A fitted model's guesses for known or invented materials

Calculations on a (10-12) slab of InZnCu6 (P-6m2) with ML-DFT (r2SCAN) yield a work function of 4.41 eV.
With ML-r2SCAN with HSE06's shift, we obtain for amorphous Si44Y35Ni21 oxide (remark: a learned potential made the glass; this method failed a lab check) an estimated Tauc gap of 5.24 eV.